Crystal & Symmetry & Functional & Result \\
\hline
fluorite-structured ThO2 (110)/Zr (0001) interface & - & ML-r²SCAN+rVV10 with HSE06 band edges & E_c − E_F at the interface 1.80 eV \\
SrYb2Mn3Bi2Br6 & P-1 & ML-r²SCAN+rVV10 & m_h* 16.3 m0 \\